Estimates for ideal, clean interfaces

ML-estimated r²SCAN+rVV10 predicts that a film of fcc platinum(111) on cubic Nb3Pt(111) has an interfacial work of separation of 5.4 J m-2.
ML-estimated r²SCAN+rVV10 predicts that a film of perovskite Ti3AlC(100) on rhombohedral KHoS2(10-14) (remark: this method failed a lab check: work of separation) has an interfacial work of separation of 1.7 J m-2.
ML-estimated r²SCAN+rVV10 predicts that Pm-3m Ti3InN(100) on Fm-3m VN(100) has an interfacial work of separation of 4.7 J m-2.
ML-estimated r²SCAN+rVV10 predicts that a film of tetragonal cadmium silicon arsenide (110) on rock-salt lutetium nitride (100) has an interfacial work of separation of 0.7 J m-2.
ML-estimated r²SCAN+rVV10 predicts that a film of tetragonal MnPd(101) on hexagonal hafnium(0001) has an interfacial work of separation of 4 J m-2.
ML-estimated r²SCAN+rVV10 gives a film of cubic yttrium antimonide (100) on trigonal SrMg2As2(0001) (remark: this method failed a lab check: work of separation) an interfacial work of separation of 0.7 J m-2.
ML-estimated r²SCAN+rVV10 predicts that a film of trigonal CaMg2As2(10-11) on rhombohedral cesium oxide (10-14) has an interfacial work of separation of 1.1 J m-2.
ML-estimated r²SCAN+rVV10 predicts that a film of tetragonal Nb5Se4(100) on indium monoselenide (0001) (P63/mmc) (remark: this method failed a lab check: work of separation) has an interfacial work of separation of 0.2 J m-2.
ML-estimated r²SCAN+rVV10 gives P6/mmm LaGa2(10-12) on Pm-3m YPd3(100) an interfacial work of separation of 3 J m-2.
ML-estimated r²SCAN+rVV10 gives a film of bcc lithium(100) on CsCl-type NdZn(100) an interfacial work of separation of 1.5 J m-2.
ML-estimated r²SCAN+rVV10 predicts that Pnnm CrB4(001) on P42/mnm ZnF2(101) (remark: this method failed a lab check: work of separation) has an interfacial work of separation of 1.6 J m-2.
ML-estimated r²SCAN+rVV10 predicts that I-43d Th3P4(110) on Pnnm FeSe2(010) has an interfacial work of separation of 1.3 J m-2.